Values estimated by a neural network for materials that may not exist

crystal; symmetry; functional; cohesive energy with spin-orbit coupling [eV/atom]
NiPd6Sb; P4/mmm; ML-r²SCAN; 4.15